KMn6(P3O10)(P2O7)2 [P21/m], (10-1) surface
functional: ML-r2SCAN+U
surface formation energy: 0.67 J m⁻²

CaCr$_5$Te$_8$ [P2$_1$]
functional: ML-r2SCAN meta-GGA
estimated band gap: 0.00 eV

Ag$_2$P$_3$ [C2/m], hydrogen interstitial defect (H$_{\mathrm{i}}$)
functional: ML-HSE06 hybrid DFT
remark: further charges may be stable
ε(+/0) − E$_v$: 0.96 eV

Ag$_2$PdTc [P4/mmm], (101)-oriented surface
functional: ML-r2SCAN meta-GGA
electron work function: 4.51 eV

Cu2Rb3NpRh6 [I-4m2]
functional: ML-HSE06 hybrid DFT
estimated band gap: 0.00 eV

amorphous Hf$_{0.69}$Al$_{0.18}$Zr$_{0.13}$O$_{1.91}$
functional: ML-r2SCAN+rVV10
remark: a learned potential made the glass
formation energy: -3.64 eV per atom

Hg$_3$In$_2$Te$_6$ [C2], temperature: 300
functional: ML-r2SCAN+rVV10
isotopically pure average lattice thermal conductivity at 300 K (r2SCAN, BTE): 0.58 W/m·K

amorphous Si$_{0.78}$Te$_{0.22}$O$_2$
functional: ML-r2SCAN meta-GGA
remark: a learned potential made the glass
static dielectric constant: 5.74

NaCa2LaS4 [P2/m]
functional: ML-r2SCAN and r2SCAN+rVV10
static relative permittivity: 12.7

amorphous Ta54As46 oxynitride with 11% N
functional: ML-r2SCAN meta-GGA
remark: a learned potential made the glass
formation energy: -2.31 eV per atom

Al$_4$S$_4$Se$_4$Sn [F$\bar{4}$3m]
functional: ML-r2SCAN meta-GGA
E$_{form}$: -0.95 eV per atom

Co$_9$Lu$_2$Tm [R$\bar{3}$m]
functional: ML-r2SCAN meta-GGA
Drude plasma frequency: 3.23 eV

tetragonal CePd₂Zn₉(114) surface [I4₁/amd]
functional: ML-r2SCAN meta-GGA
energy of hydrogen adsorption with the regularized-restored SCAN (r²SCAN) functional: -0.50 eV

Ni$_2$P/α-Ga$_2$O$_3$(0001) stack
functional: ML-r2SCAN with HSE06 band edges
remark: this method failed a lab check
n-type SBH: 1.31 eV

amorphous ZrO$_2$ covered by crystalline Hf$_3$ZrN$_4$
functional: ML-r2SCAN meta-GGA
remark: a learned potential made the glass
rigid work of separation: 2.94 J m⁻²

TaN(10$\bar{1}$1) [P$\bar{6}$m2] deposited on cubic Cu$_3$TaSe$_4$(110)
functional: ML-r2SCAN+rVV10 with HSE06 band edges
remark: this method failed a lab check
n-type SBH: 0.91 eV